Properties predicted by machine learning for known or invented materials (not first-principles results).

We ran ML-r2SCAN+rVV10 on C22H24Bi2O6S (space group #1) and found that its predicted volume deformation potential of the band gap aV is 0.98 eV.
We ran ML-HSE06 on Co4 Mn1 O1 Se4 (space group #82) and found that its predicted minimum direct band gap is 1.65 eV.
We ran ML-PBEsol on Ir2 K1 O6 Ta1 (space group #65) and found that its Young's modulus is 174 GPa.
When Ba1 Ni1 S3 Ti1 (space group #11) is calculated with ML-r2SCAN, the volume dependence of the magnetic moment, ∂ln m/∂ln V is 4.01.